ML estimates for real and hypothetical materials.

Q: What does ML-r2SCAN+rVV10 give for nickel diantimonide (101) on top of monoclinic alumina(100) (remark: this method failed a lab check)?
A: The work of separation (WoS) is 0.4 J m-2.

Task: estimate the ML-r2SCAN+rVV10 result for titanium monoboride (001) on top of monoclinic alumina(100), coincidence cell 2 (remark: this method failed a lab check).
Answer: work of separation (WoS) 1.4 J m-2

Task: estimate the ML-r2SCAN+rVV10 result for vanadium(100) on top of manganese selenide (100) (remark: this method failed a lab check).
Answer: work of separation (WoS) 2.7 J m-2

Q: What does ML-r2SCAN+rVV10 give for gallium(II) sulfide (0001) on top of silver selenate (011) (remark: this method failed a lab check)?
A: The work of separation (WoS) is 0.4 J m-2.

Q: What does ML-r2SCAN+rVV10 give for diplatinum silicide (100) on top of ZrPtGe(001), coincidence cell 2 (remark: this method failed a lab check)?
A: The work of separation (WoS) is 3.3 J m-2.

Task: estimate the ML-r2SCAN+rVV10 result for lanthanum oxyorthosilicate (100) on top of vanadium(110) (remark: this method failed a lab check).
Answer: work of separation (WoS) 1.8 J m-2

Task: estimate the ML-r2SCAN+rVV10 result for Pm-3m TbMg(110) on P-1 In4Sn3O12(100) (remark: this method failed a lab check).
Answer: work of separation (WoS) 4.2 J m-2

Q: What does ML-r2SCAN+rVV10 give for P-6m2 TaN(10-10) on Fm-3m Pb(100) (remark: this method failed a lab check)?
A: The work of separation (WoS) is 1.0 J m-2.

Task: estimate the ML-r2SCAN+rVV10 result for Pbcn V2C(010) on Fd-3m Si(100), fit 3 (remark: this method failed a lab check).
Answer: work of separation (WoS) 3.8 J m-2

Task: estimate the ML-r2SCAN+rVV10 result for tantalum arsenide (001) on top of magnesium selenide (100) (remark: this method failed a lab check).
Answer: work of separation (WoS) 1.7 J m-2

Q: What does ML-r2SCAN+rVV10 give for tungsten disulfide (0001) on top of NbIr3(111) (remark: this method failed a lab check)?
A: The work of separation (WoS) is 1.5 J m-2.

Task: estimate the ML-r2SCAN+rVV10 result for hexagonal cadmium sulfide (10-10) on top of manganese(II) fluoride (100) (remark: this method failed a lab check).
Answer: work of separation (WoS) 0.5 J m-2

Task: estimate the ML-r2SCAN+rVV10 result for cubic strontium zirconate (100) on top of Ta2AlC(0001), coincidence cell 2 (remark: this method failed a lab check).
Answer: work of separation (WoS) 2.3 J m-2

Task: estimate the ML-r2SCAN+rVV10 result for strontium orthotitanate (110) on top of tetragonal germanium dioxide (100) (remark: this method failed a lab check).
Answer: work of separation (WoS) 1.2 J m-2

Task: estimate the ML-r2SCAN+rVV10 result for Cmcm SrSn(010) on R-3m Sr2NBr(10-11) (remark: this method failed a lab check).
Answer: work of separation (WoS) 0.5 J m-2

Q: What does ML-r2SCAN+rVV10 give for cobalt aluminide (100) on top of antimony(01-12) (remark: this method failed a lab check)?
A: The work of separation (WoS) is 3.5 J m-2.

Task: estimate the ML-r2SCAN+rVV10 result for Fm-3m Pt(111) on Imma BaAg2(121), fit 3 (remark: this method failed a lab check).
Answer: work of separation (WoS) 2.7 J m-2

Task: estimate the ML-r2SCAN+rVV10 result for Fm-3m ScAs(100) on Im-3m V(100) (remark: this method failed a lab check).
Answer: work of separation (WoS) 2.8 J m-2

Task: estimate the ML-r2SCAN+rVV10 result for LiAlGe(110) on top of NbBO4(100) (remark: this method failed a lab check).
Answer: work of separation (WoS) 1.4 J m-2

Task: estimate the ML-r2SCAN+rVV10 result for tin(100) on top of barium orthoplumbate (001) (remark: this method failed a lab check).
Answer: work of separation (WoS) 1.0 J m-2

Q: What does ML-r2SCAN+rVV10 give for Pm-3m HoHg(100) on P21/m V2O5(001) (remark: this method failed a lab check)?
A: The work of separation (WoS) is 5.7 J m-2.

Task: estimate the ML-r2SCAN+rVV10 result for Pm-3m BaMoO3(111) on P212121 Ag2SiO3(010) (remark: this method failed a lab check).
Answer: work of separation (WoS) 3.0 J m-2

Q: What does ML-r2SCAN+rVV10 give for Ru7B3(0001) on top of titanium digermanide (111) (remark: this method failed a lab check)?
A: The work of separation (WoS) is 4.2 J m-2.

Task: estimate the ML-r2SCAN+rVV10 result for silver hexafluorotantalate (001) on top of platinum(111) (remark: this method failed a lab check).
Answer: work of separation (WoS) 0.7 J m-2